Estimates for ideal, clean interfaces

At the ML-predicted r2SCAN+rVV10 level, hexagonal V2AlC (0001) deposited on orthorhombic Ga (001) shows a work of separation of 3.85 J m-2.
According to ML-predicted r2SCAN+rVV10, Pm-3m KTaO3(110) on P63/mmc SrCuAs(10-10) has a work of separation of 0.72 J m-2.
At the ML-predicted r2SCAN+rVV10 level, orthorhombic SrCO3 (100) deposited on hexagonal Na3P (0001) shows a work of separation of 0.79 J m-2.
According to ML-predicted r2SCAN+rVV10, hexagonal AlB2 (10-12) deposited on tetragonal Sr4P2O (110) (remark: this method failed a lab check: work of separation) has a work of separation of 1.35 J m-2.
According to ML-predicted r2SCAN+rVV10, cubic Li (100) deposited on orthorhombic PdGe (111) has a work of separation of 2.24 J m-2.
According to ML-predicted r2SCAN+rVV10, C40-structured TaSi2 (11−21) with a Pd (001) overlayer (remark: this method has passed no lab check, and failed one on pairs that react) has a work of separation of 4.41 J m-2.
At the ML-predicted r2SCAN+rVV10 level, hexagonal Co (10-11) deposited on rhombohedral RbSmO2 (0001) (remark: this method failed a lab check: work of separation) shows a work of separation of 0.51 J m-2.
According to ML-predicted r2SCAN+rVV10, orthorhombic Nb2B3 (010) deposited on hexagonal Ti5Si3 (10-11) has a work of separation of 4.55 J m-2.
At the ML-predicted r2SCAN+rVV10 level, hexagonal Be (0001) deposited on tetragonal MnPd (101) shows a work of separation of 3.21 J m-2.
According to ML-predicted r2SCAN+rVV10, cubic YB12 (110) deposited on cubic LaPt2 (110) has a work of separation of 3.4 J m-2.
According to ML-predicted r2SCAN+rVV10, P63/mmc Lu(10-10) on Fm-3m LiF(100) (remark: this method failed a lab check: work of separation) has a work of separation of 0.72 J m-2.
At the ML-predicted r2SCAN+rVV10 level, cubic Fe3Si (111) deposited on orthorhombic Ta5B6 (010) shows a work of separation of 4.86 J m-2.
At the ML-predicted r2SCAN+rVV10 level, cubic Au (111) deposited on trigonal SnSe2 (0001) (remark: this method failed a lab check: work of separation) shows a work of separation of 0.7 J m-2.
At the ML-predicted r2SCAN+rVV10 level, tetragonal Y2Ge2O7 (100) deposited on hexagonal CuI (10-10) shows a work of separation of 0.63 J m-2.
According to ML-predicted r2SCAN+rVV10, P4/mmm TiAl(101) on P63/mmc Ti2AlC(0001) has a work of separation of 4.06 J m-2.
According to ML-predicted r2SCAN+rVV10, cubic Nb (111) deposited on trigonal PdTe2 (0001) has a work of separation of 2.92 J m-2.